Rough figures, taken from calculations and perturbed at random.

In the approximate LDA (VASP, on a learned potential's structure, mesh ang: 32) description of a Σ13(510) CSL boundary in Cu with solute C placed interstitially at site no. 2, the average segregation energy per defect is -0.71 eV.
The approximate PBE0 data give the E$_b$ (energy released on pairing) for Y$_\text{Al}$ (q = 0) + Zn$_\text{Al}$ (q = 0) -> (Y$_\text{Al}$–Zn$_\text{Al}$) (q = 0) for a pair made of a zinc atom occupying an aluminum lattice site and an yttrium atom occupying an aluminum lattice site in wurtzite aluminium nitride (P6$_3$mc, no. 186) as 0.5 eV.
[approximate hybrid DFT (HSE06)] The ε(2+/1+) − E$_v$ for Mg on Ti's site next to interstitial H in rutile TiO2 (P42/mnm) (remark: sensitive to the host's soft mode; the host may rearrange around Mg_Ti–H_i(+2); the host may rearrange around Mg_Ti–H_i(+1)) is about 0.14 eV.
We consider amorphous SiO$_2$ with a Pt$_3$Hf metal gate (remark: a learned potential made the glass), for which the approximate DFT (r2SCAN) W$_{sep}$ (unrelaxed) is 0.9 J/m².
The short answer is that the approximate r2SCAN+rVV10 ideal work of separation (W$_{sep}$) for F-43m GaSb(100) on P4/nmm SnO(001) is about 0.7 J/m².
Modelling the NiSi$_2$/O-terminated diamond (001) metal-semiconductor junction (remark: this method failed its lab check) with approximate r2SCAN with HSE06 band edges, one finds that the n-type SBH is 3.3 eV.
For the InAsP (37.5% P)–InAs heterointerface on a (001) InAs substrate, the valence band offset ΔE$_v$ (positive if lower in InAs) expected from approximate HSE06+SOC is about 0.05 eV.
Q: What is the approximate hybrid DFT (HSE06) E$_b$ (energy released on pairing) for neutral pair from neutral constituents for F on O's site next to a vacancy of Ge in rutile GeO2 (P42/mnm) (remark: the host may rearrange around F_O–v_Ge(0); F_O–v_Ge can rearrange into a lower defect; v_Ge(0) can rearrange into a lower defect; the host may rearrange around v_Ge(0); v_Ge can rearrange into a lower defect)? A: about 3.9 eV.
The approximate DFT (r2SCAN) data give the solute energy within Al$_{0.25}$Ga$_{0.75}$As referenced to that within GaAs for the Al$_{0.25}$Ga$_{0.75}$As/GaAs(001) heterostructure with an interfacial As atom replaced by O (1.56 x 10^14 cm^-2) as about -0.4 eV.
